Estimated by a model fitted to DFT

{"formula": "P63/mmc Ti2InN(0001) on Fm-3m LaP(100)", "xc": "surrogate r²SCAN+rVV10", "remark": "this method failed a lab check: work of separation", "ideal work of separation (W_sep) [J/m^2]": 2.6}
{"formula": "Pd7Se4(010) [P21212] deposited on MnAl(001) [P4/mmm]", "xc": "surrogate r²SCAN+rVV10", "ideal work of separation (W_sep) [J/m^2]": 3.2}
{"formula": "La(111)/Nb2C(01−12)", "xc": "surrogate r²SCAN+rVV10", "remark": "this method has passed no lab check, and failed one on pairs that react", "separation work [J/m^2]": 2.7}
{"formula": "Fm-3m Co(110) on I4/mmm TiGa3(101)", "xc": "surrogate r²SCAN+rVV10", "ideal work of separation (W_sep) [J/m^2]": 4.2}
{"formula": "Ru(0001) [P63/mmc] deposited on K(111) [Im-3m]", "xc": "surrogate r²SCAN+rVV10", "ideal work of separation (W_sep) [J/m^2]": 1.3}
{"formula": "Zr5Te4(110) [I4/m] deposited on CdTe(110) [F-43m]", "xc": "surrogate r²SCAN+rVV10", "remark": "this method failed a lab check: work of separation", "ideal work of separation (W_sep) [J/m^2]": 0.5}
{"formula": "InVO4(010) [Cmcm] deposited on ZrSiO4(100) [I41/amd]", "xc": "surrogate r²SCAN+rVV10", "ideal work of separation (W_sep) [J/m^2]": 2.3}
{"formula": "Pcca BiGaO3(001) on 4H SiC(11-20)", "xc": "surrogate r²SCAN+rVV10", "ideal work of separation (W_sep) [J/m^2]": 2.2}
{"formula": "AlB2(10-11) [P6/mmm] deposited on Al(111) [Fm-3m]", "xc": "surrogate r²SCAN+rVV10", "ideal work of separation (W_sep) [J/m^2]": 1.8}
{"formula": "InTe(111) [Fm-3m] deposited on Ba3MgNb2O9(0001) [P-3m1]", "xc": "surrogate r²SCAN+rVV10", "remark": "this method failed a lab check: work of separation", "ideal work of separation (W_sep) [J/m^2]": 0.9}
{"formula": "LaSb(100) [Fm-3m] deposited on NbO(100) [Pm-3m]", "xc": "surrogate r²SCAN+rVV10", "ideal work of separation (W_sep) [J/m^2]": 1.7}
{"formula": "BaAg2(011) [Imma] deposited on TiW(100) [Fd-3m] [bcc (100)]", "xc": "surrogate r²SCAN+rVV10", "ideal work of separation (W_sep) [J/m^2]": 1.8}
{"formula": "PtSe2(0001) [P-3m1] deposited on CaCd2As2(0001) [P-3m1]", "xc": "surrogate r²SCAN+rVV10", "remark": "this method failed a lab check: work of separation", "ideal work of separation (W_sep) [J/m^2]": 0.5}
{"formula": "Cmcm ZrSi2(010) on Pnma Cr3C2(100)", "xc": "surrogate r²SCAN+rVV10", "ideal work of separation (W_sep) [J/m^2]": 4.3}
{"formula": "Cmcm CaTi2O4(001) on Fm-3m Co(111)", "xc": "surrogate r²SCAN+rVV10", "ideal work of separation (W_sep) [J/m^2]": 2.6}
{"formula": "Co2Al9(101) [P21/c] deposited on MgB7(001) [Imma]", "xc": "surrogate r²SCAN+rVV10", "remark": "this method failed a lab check: work of separation", "ideal work of separation (W_sep) [J/m^2]": 3.1}
{"formula": "P6/mmm TiB2(0001) on P4/nmm BiOF(001)", "xc": "surrogate r²SCAN+rVV10", "remark": "this method failed a lab check: work of separation", "ideal work of separation (W_sep) [J/m^2]": 2.6}
{"formula": "P-6m2 NbN(10-11) on R-3m MgCN2(01-12)", "xc": "surrogate r²SCAN+rVV10", "remark": "this method failed a lab check: work of separation", "ideal work of separation (W_sep) [J/m^2]": 1.5}
{"formula": "Pd(111) [Fm-3m] deposited on ZnSiO3(010) [C2/c]", "xc": "surrogate r²SCAN+rVV10", "remark": "this method failed a lab check: work of separation", "ideal work of separation (W_sep) [J/m^2]": 0.8}
{"formula": "Ce(001)/Sr-terminated SrMoO3(001)", "xc": "surrogate r²SCAN+rVV10", "remark": "this method has passed no lab check, and failed one on pairs that react", "separation work [J/m^2]": 1.4}
{"formula": "P63/mmc Be(0001) on C2/c Cu6Sn5(110)", "xc": "surrogate r²SCAN+rVV10", "ideal work of separation (W_sep) [J/m^2]": 2}
{"formula": "Ge4As2Te7(0001) [R-3m] deposited on AgScO2(0001) [R-3m]", "xc": "surrogate r²SCAN+rVV10", "ideal work of separation (W_sep) [J/m^2]": 1.1}
{"formula": "AlGaAs2(100) [P-4m2] [zincblende (110)] deposited on InS(100) [Pnnm]", "xc": "surrogate r²SCAN+rVV10", "ideal work of separation (W_sep) [J/m^2]": 1}
{"formula": "P21/c MoO2(100) on Pbcm TlF(100)", "xc": "surrogate r²SCAN+rVV10", "remark": "this method failed a lab check: work of separation", "ideal work of separation (W_sep) [J/m^2]": 0.5}